Note: every value here is a machine-learned estimate of the named method's result; none was calculated or measured. Some random noise has been added.

The table lists the ML-estimated r2SCAN segregation energy per dopant atom for the TaRh3 (relaxed from COD 1537859)/Si(001) heterointerface hosting one S atom in place of a host Si atom (remark: an idealized interface) as about -1.9 eV.
ML-estimated HSE06 | a single C interstitial immediately neighbouring an empty O lattice site in CeO2 | neutral-state binding energy | about 2.3 eV
When a film of Tl(0001) on rock salt-type ZrC(001) with B at 14.0 atoms per nm² at the interface (remark: not checked against measurements) is treated with ML-estimated r2SCAN, the work of separation (relaxed separated slabs minus the joined interface, per unit area, with the impurity on its preferred side) is about 0.66 J/m2.
The ML-estimated HSE06 prediction for the pair binding strength (energy by which the neutral pair lies below its separate neutral constituents) of a single Cu interstitial with F occupying one N site as its nearest neighbour in BN (P63/mmc) is 4.0 eV.
